Machine-learning estimates for materials that may not exist (not calculations)

TiIr3(100) (Pm-3m) on top of indium niobate (11-1) (P2/c) by ML-r2SCAN+rVV10 with HSE06 band edges (remark: this method failed a lab check) → barrier height ΦBn 1.19 eV
P6/mmm YSi2(10-11) on P21 Te2O5(100) by ML-r2SCAN+rVV10 with HSE06 band edges (remark: this method failed a lab check) → barrier height ΦBn 0.56 eV
Cr3C(001) (Pnma) on top of Cu2CdSiS4(110) (Pmn21) by ML-r2SCAN+rVV10 with HSE06 band edges (remark: this method failed a lab check) → barrier height ΦBn 0.98 eV
discandium carbide (01-11) (P-3m1) on top of magnesium orthosilicate (100) (Pnma) by ML-r2SCAN+rVV10 with HSE06 band edges (remark: this method failed a lab check) → barrier height ΦBn 1.52 eV
silicon ditelluride (01-11) (P-3m1) on top of gallium nitride (10-10) (P63mc) by ML-r2SCAN+rVV10 with HSE06 band edges (remark: this method failed a lab check) → barrier height ΦBn 1.19 eV
TaMoN(001) (P4/nmm) on top of lithium antimonide (100) (Fm-3m) by ML-r2SCAN+rVV10 with HSE06 band edges (remark: this method failed a lab check) → barrier height ΦBn 0.54 eV
titanium nitride (100) (Fm-3m) on top of gadolinium aluminate (001) (Pnma) by ML-r2SCAN+rVV10 with HSE06 band edges (remark: this method failed a lab check; 4f levels left out) → barrier height ΦBn 2.40 eV
titanium nitride (100) (Fm-3m) on top of gallium nitride (11-20) (P63mc) by ML-r2SCAN+rVV10 with HSE06 band edges (remark: this method failed a lab check) → barrier height ΦBn 0.83 eV
hafnium nitride (100) (Fm-3m) on top of NaTlO2(10-14) (R-3m) by ML-r2SCAN+rVV10 with HSE06 band edges (remark: this method failed a lab check) → barrier height ΦBn -0.59 eV
I4/mmm In(101) on Pnma Bi2S3(100) by ML-r2SCAN+rVV10 with HSE06 band edges (remark: this method failed a lab check) → barrier height ΦBn -0.25 eV
neodymium monotelluride (100) (Fm-3m) on top of tantalum oxynitride (111) (P21/c) by ML-r2SCAN+rVV10 with HSE06 band edges (remark: this method failed a lab check; 4f levels left out) → barrier height ΦBn 0.24 eV
gold(111) (Fm-3m) on top of bismuth vanadate (11-1) (C2/c) by ML-r2SCAN+rVV10 with HSE06 band edges (remark: this method failed a lab check) → barrier height ΦBn 1.26 eV
hafnium nitride (100) (Fm-3m) on top of hafnium oxide (10-1) (P21/c) by ML-r2SCAN+rVV10 with HSE06 band edges (remark: this method failed a lab check) → barrier height ΦBn 0.97 eV
tantalum diantimonide (20-1) (C2/m) on top of CaMgC2O6(10-14) (R-3) by ML-r2SCAN+rVV10 with HSE06 band edges (remark: this method failed a lab check) → barrier height ΦBn 3.57 eV
scandium trialuminide (111) (Pm-3m) on top of cesium lead chloride (100) (Pm-3m) by ML-r2SCAN+rVV10 with HSE06 band edges (remark: this method failed a lab check) → barrier height ΦBn 0.52 eV
Ta2Te3(20-1) (C2/m) on top of cadmium chloride (0001) (R-3m) by ML-r2SCAN+rVV10 with HSE06 band edges (remark: this method failed a lab check) → barrier height ΦBn 0.91 eV
carbon(0001) (P63/mmc) on top of Mg4Nb2O9(0001) (P-3c1) by ML-r2SCAN+rVV10 with HSE06 band edges (remark: this method failed a lab check) → barrier height ΦBn 3.68 eV
ZrRu(100) (Pm-3m) on top of lithium arsenide (0001) (P63/mmc) by ML-r2SCAN+rVV10 with HSE06 band edges (remark: this method failed a lab check) → barrier height ΦBn -0.07 eV
tantalum disilicide (0001) (P6422) on top of VFeSb(110) (F-43m) by ML-r2SCAN+rVV10 with HSE06 band edges (remark: this method failed a lab check) → barrier height ΦBn 0.63 eV
trinickel silicide (100) (Pm-3m) on top of silicon nitride (10-10) (P31c) by ML-r2SCAN+rVV10 with HSE06 band edges (remark: this method failed a lab check) → barrier height ΦBn 4.14 eV
Nb3Al2C(110) (P4132) on top of zinc oxide (11-20) (P63mc) by ML-r2SCAN+rVV10 with HSE06 band edges (remark: this method failed a lab check) → barrier height ΦBn -0.06 eV
ruthenium aluminide (110) (Pm-3m) on top of zinc sulfide (100) (F-43m) by ML-r2SCAN+rVV10 with HSE06 band edges (remark: this method failed a lab check) → barrier height ΦBn 1.73 eV
P42/mnm RuO2(100) on Fm-3m SrO(100) by ML-r2SCAN+rVV10 with HSE06 band edges (remark: this method failed a lab check) → barrier height ΦBn 4.07 eV
cobalt disilicide (111) (Fm-3m) on top of gadolinium orthogallate (100) (Pnma) by ML-r2SCAN+rVV10 with HSE06 band edges (remark: this method failed a lab check; 4f levels left out) → barrier height ΦBn 1.51 eV
I4/mmm In(101) on P41212 MgAs4(100) by ML-r2SCAN+rVV10 with HSE06 band edges (remark: this method failed a lab check) → barrier height ΦBn 0.78 eV
tantalum phosphide (001) (I41md) on top of germanium telluride (100) (Fm-3m), coincidence cell 3 by ML-r2SCAN+rVV10 with HSE06 band edges (remark: this method failed a lab check) → barrier height ΦBn 0.38 eV
titanium trialuminide (112) (I4/mmm) on top of yttrium fluoride (010) (Pnma) by ML-r2SCAN+rVV10 with HSE06 band edges (remark: this method failed a lab check) → barrier height ΦBn 3.11 eV
hafnium nitride (100) (Fm-3m) on top of strontium cyanamide (01-12) (R-3m) by ML-r2SCAN+rVV10 with HSE06 band edges (remark: this method failed a lab check) → barrier height ΦBn 0.59 eV
Im-3m Ta(100) on F-43m ZnS(111)A, fit 3 by ML-r2SCAN+rVV10 with HSE06 band edges (remark: this method failed a lab check) → barrier height ΦBn 1.18 eV
LaRh(001) (Cmcm) on top of zinc pyrovanadate (111) (C2/m) by ML-r2SCAN+rVV10 with HSE06 band edges (remark: this method failed a lab check) → barrier height ΦBn 0.29 eV
lead(111) (Fm-3m) on top of molybdenum trioxide (100) (Pnma) by ML-r2SCAN+rVV10 with HSE06 band edges (remark: this method failed a lab check) → barrier height ΦBn 0.32 eV
PdCoO2(01-15) (R-3m) on top of CaGeN2(101) (I-42d) by ML-r2SCAN+rVV10 with HSE06 band edges (remark: this method failed a lab check) → barrier height ΦBn 2.62 eV